Surrogate-model predictions

ZrO2 in P42/nmc, interstitial tantalum diffusion, tetragonal, charge +5 / surrogate r2SCAN / migration barrier: 2.86 eV
TiO2 in P42/mnm, diffusing P interstitials in the +3 charge state, rutile / ML-estimated r2SCAN / rate-limiting migration barrier: 1.41 eV
SiC in F-43m, Sn(i) in charge state 0, 3C / ML-estimated r2SCAN / activation energy for migration: 2.27 eV
MgO, substitutional Br on the O sublattice diffusing with a O vacancy with charge +3, rock-salt / ML-estimated r2SCAN / rate-limiting migration barrier: 2.65 eV
GeO2 in P42/mnm, Pd on interstitial sites, q = 0, rutile / ML-r2SCAN / kinetic barrier to long-range diffusion: 0.43 eV
diamond, Cr interstitial in the 0 charge state / estimated r2SCAN / rate-limiting migration barrier: 2.38 eV
HfO2 in Pca21, migration of interstitial palladium, polar orthorhombic, charge +3 / estimated HSE06 / energy barrier for diffusion (excluding formation): 3.05 eV